Estimates, from a fitted model

For each compound: ML-estimated effective mass of electrons [m₀]; ML-estimated optical dielectric constant
BeKSb: 0.453, 7.2
MnK2O2: 0.497, 3.13
Sr0.15Cd0.85O: 0.219, 4.88
ordered Al0.5In0.5Sb: 0.070, 11.8
OsAg2SO6: 1.89, 4.23
Pb0.91Sn0.09Se: 0.0477, 24.4
Na2In3Ga5Cu6O19: 3.07, 4.28
W0.75Mo0.25O3: 0.52, 5.5
Sr2EuP2: 0.379, 8.0
diyttrium tritelluride: 0.388, 8.9
Al2Sr2SiO7: 0.481, 2.71
Ge(HgS2)2: 0.190, 6.8
Al0.58Ga0.42As: 0.145, 9.2
ScF2.97I0.03: 2.24, 2.03
GdScZnO4 (R-3m): 0.65, 4.08
Sc2HgS4: 0.214, 6.8
ZnAlInO4: 0.301, 3.46
strontium samarium oxide: 0.76, 4.05
ordered ZnSn0.6Ge0.4As2: 0.0379, 12.4
PrLiTe2: 0.392, 7.7
Pb0.96SeSn0.04: 0.0484, 23.8
NbKSe3: 0.58, 8.3
HgKO: 0.64, 4.14
Cd1.363In1.1Sn0.45Hg0.087O4: 0.191, 4.22